Machine-learning estimates for possibly hypothetical materials (not calculations).

ML-r2SCAN+rVV10 predicts that Ba2CaGa2As4 in C2/m has an elastic tensor component C44 of 26.1 GPa. ML-r2SCAN+rVV10 shifted to the HSE06 gap gives Cs3TaSe4 in Cc a threshold energy for direct absorption of 1 per micrometer of 3.21 eV. ML-r2SCAN + SOC predicts that POF3 in P-1 has a valence-band linear Rashba/Dresselhaus spin-splitting coefficient of 0.0000 eV Å. ML-r2SCAN gives Co2NbAl in Fm-3m a bulk modulus of 203 GPa.